Learned estimates of DFT results for known or invented materials.

ML-DFT (r2SCAN) predicts that a (010) slab of CeGeSb (space group #63) has a work function Φ of 4.39 eV. ML-DFT (r2SCAN) predicts that a (11-22) slab of Na3Hf8Tc4N13 (space group #187) has a work function Φ of 3.30 eV. ML-DFT (r2SCAN) predicts that the (123) surface of Ca2Ag2In (space group Immm) has a work function Φ of 3.37 eV. ML-DFT (r2SCAN) predicts that the (112) surface of Zr3Se2S2 (space group C2/m) has a work function Φ of 3.78 eV.